Surrogate-model predictions

Cu2O, Sn(i) [+2], cuprite by ML-r2SCAN -> long-range migration barrier 0.6 eV
wurtzite ZnO, V_Zn-K_i complex by ML-predicted HSE06 -> binding energy of the pair in charge state 0 1.83 eV
SiC (space group P63mc), Sc migration by the interstitial mechanism, 4H, charge +3 by surrogate r2SCAN -> diffusion barrier 2.21 eV
silicon, interstitial Li paired with the Li interstitial at nearest-neighbour distance by ML-estimated HSE06 -> complex binding energy, Li_i(+1) + Li_i(+1) → Li_i–Li_i(+2) -0.39 eV
diamond, K at a site normally held by C and a single C vacancy on neighbouring sites by ML-predicted HSE06 (remark: shallow levels aren't counted) -> thermodynamic charge transition level (-3/-4) from the valence band 4.68 eV
zircon, ZrSiO4, iron substituting for zirconium paired with a missing zirconium atom by estimated HSE06 (remark: shallow levels aren't counted) -> ε(+1/0) referenced to the valence band edge 0.92 eV
fluorite CeO2, first-neighbour pair formed by substitutional Ag on the Ce site and Fe at a site normally held by Ce by estimated HSE06 (remark: shallow levels aren't counted) -> energy of the -2/-3 transition below the conduction band bottom 1.85 eV
monoclinic HfO2, complex of one Fe atom in an interstitial position and Mo at a site normally held by Hf at nearest-neighbour separation by ML-HSE06 (remark: shallow levels aren't counted) -> 0/-1 thermodynamic level (from VBM) 4.4 eV
wurtzite GaN, F_i interstitial beside a beryllium atom at an interstitial site by estimated HSE06 -> neutral complex dissociation energy 4.14 eV
alpha-Al2O3, nearest-neighbor pair of a Cl_i interstitial and tungsten at an aluminum site by estimated HSE06 -> binding energy of the pair in charge state 0 1.66 eV
tetragonal ZrO2, Fe on the Zr site paired with a Zr vacancy with charge -3 by surrogate r2SCAN -> migration barrier 3.04 eV
bixbyite In2O3, nearest-neighbour pair of substitutional N on the O site and one I atom in place of a host O atom by estimated HSE06 -> association energy for I_O(+1) + N_O(+3) → I_O–N_O(+4) -0.77 eV
SiGe, ordered as zinc blende (the real alloy is random), Ni-on-Ge substitution as a nearest neighbour of Al occupying one Si site by ML-estimated HSE06 (remark: shallow levels aren't counted) -> transition level above valence band (-1/-2) 0.94 eV
cubic GaAs, Mn_Ga-Li_i pair by ML-HSE06 (remark: shallow levels aren't counted) -> position of the +1/0 level above the VBM 0.07 eV
BAs, Be on interstitial sites, q = +2, zinc-blende by ML-estimated r2SCAN -> diffusion barrier 1.14 eV
low quartz (SiO2), yttrium on the silicon site next to a silicon atom at an interstitial site by ML-estimated HSE06 -> binding energy with the Fermi level at the valence band's top 1.29 eV